Surrogate-model predictions

Calculations on the Ti-terminated Ti5Si3(0001) (Mn5Si3 type)/Bi(0001) interface with ML-predicted r2SCAN+rVV10 (remark: this method has passed no lab check, and failed one on pairs that react) yield a work of separation of 2 J/m².